Estimates from a network trained on simulations for known or invented materials (not simulated directly)

## bismuth vanadium oxide (BiV5O10) [I-42d, #122]
ML-HSE06 results
largest atomic moment: 1.44 μB

## ScCu2Ga–GaN(000-1) interface
ML-r2SCAN with HSE06 band edges results
remark: this method failed a lab check
hole barrier: 2.74 eV

## In0.125Al0.375Ga0.5N/MgZnO (Mg fraction 0.375), pseudomorphic on ZnO(0001)
ML-HSE06 + SOC results
estimated second layer's gap: 3.49 eV

## lanthanum aluminum rhodium oxide (La2AlRhO6) [Fm-3m, #225]
ML-r2SCAN + SOC results
conduction spin splitting coefficient α: 0.0000 eV Å

## YSmMnWO6 [P-1, #2], temperature: 300 K
ML-r2SCAN+U results
lattice thermal conductivity: 3.53 W/(m K)

## potassium niobium bromide (KNbBr6) [R-3, #148]
ML-r2SCAN+rVV10 results
estimated band gap with spin-orbit coupling: 1.57 eV

## CaZnSn(PO4)2 [P-1, #2]
ML-r2SCAN shifted to the HSE06 gap results
refractive index at 589 nm: 1.83

## yttrium cobalt platinum carbide (Y2CoPtC) [P4/mmm, #123]
ML-r²SCAN results
permittivity at 633 nm (ε1): 1.2

## bismuth silver tin sulfide (BiAgSnS4) [Imma, #74], temperature: 300 K
ML-r²SCAN results
lattice thermal conductivity (c): 1.31 W/(m K)

## tin zirconium aluminum oxide (Sn2ZrAl4O12) [P21/m, #11]
ML-r²SCAN results
vibrational free energy (600 K): -5 meV/atom

## Sc3Cu2Fe7 intermetallic [F-43c, #219]
ML-r²SCAN results
bulk over shear modulus: 2.06

## TiAlSb2Pd12 [P3, #143]
ML-r²SCAN results
absorption of a small sphere in water (700 to 1350 nm): 3.22 μm²/μm³